Learned estimates of DFT results for possibly hypothetical materials (not simulated directly).

Pmn21 Cu2ZnSiS4(010) on F-43m SiC(100); ML-r2SCAN+rVV10 with HSE06 band edges; valence band discontinuity ΔE<sub>v</sub> (positive if higher in the film) 0.44 eV
CaSi<sub>2</sub>Se<sub>5</sub>(1 0 0) surface (space group Cmce); ML-r2SCAN+rVV10; surface energy per unit area 0.21 J/m2
Sr<sub>2</sub>Zr<sub>7</sub>O<sub>16</sub> (space group R-3); ML-r²SCAN; lattice contribution to the thermal conductivity at room temperature (directional average, single isotope per element, r2SCAN + BTE) 6.0 W/m·K
Ta(W) alloy at 650 K; ML-r²SCAN; free energy of solute segregation to grain boundaries -0.13 eV
NaLi<sub>5</sub>F<sub>6</sub> (space group C2/m); ML-HSE; estimated band gap 10.34 eV
SiCrPaO<sub>6</sub> (space group P312); ML-r²SCAN; valence-band hole effective mass 5.5 mₑ
junction between LaSc<sub>0.25</sub>Al<sub>0.75</sub>O<sub>3</sub> and Pb<sub>0.5</sub>Ba<sub>0.5</sub>TiO<sub>3</sub> grown on Sr<sub>0.5</sub>Ca<sub>0.5</sub>HfO<sub>3</sub>(001); an ML model of a dielectric-dependent hybrid+SOC (remark: this method failed a lab check); valence band discontinuity ΔE<sub>v</sub> (positive if higher in the first layer) -0.79 eV
Os<sub>11</sub>IrSi<sub>12</sub> (space group P4/mmm); ML-r²SCAN; estimated band gap 0.00 eV
potassium aurate (011)/silicon (110), fit 4; ML-r2SCAN+rVV10 with HSE06 band edges; valence band discontinuity ΔE<sub>v</sub> (positive if higher in the film) -1.46 eV
Mg<sub>5</sub>ZnO<sub>6</sub> (space group C2/m), vanadium incorporated on the Mg sublattice; ML-r2SCAN with HSE06 band edges (remark: further charges may be stable); (−/0) thermodynamic transition level above the valence band edge 5.37 eV
film of titanium nitride (100) on copper (100); ML-r2SCAN+rVV10 (remark: this method failed a lab check); work of separation W<sub>sep</sub> 1.78 J/m2
CuCdGaS<sub>3</sub>(0 1 0) surface (space group Cm), from the bulk band edges; ML-r²SCAN; ionization potential (IP) 4.99 eV